Within ML-r2SCAN+rVV10, NaSbTe2 [Fd-3m, cubic] (remark: without LO-TO splitting) is found to have an ω_max(Γ) of 160 1/cm.
Li2NiTi3O8 [P31c, trigonal] was studied in ML-r2SCAN+U (remark: without LO-TO splitting), where its ω_max(Γ) equals 772 1/cm.